Values estimated by a neural network for known or invented materials (not first-principles results).

When Ca4Bi2ScInO12 (P-1) is calculated with ML-hybrid DFT (HSE06), the estimated least direct gap is 3.21 eV.
When PtS (platinum monosulfide) (P4/nmm, no. 129) is calculated with ML-r2SCAN+rVV10, the estimated least direct gap is 0.89 eV.
We ran ML-hybrid DFT (HSE06) on the potassium indium plutonium chloride KIn₂PuCl₆ (R3̄, no. 148) and found that its estimated least direct gap is 3.41 eV.
When the magnesium copper oxide Mg₅CuO₆ (C2/m, no. 12) is calculated with ML-hybrid DFT (HSE06), the estimated least direct gap is 3.68 eV.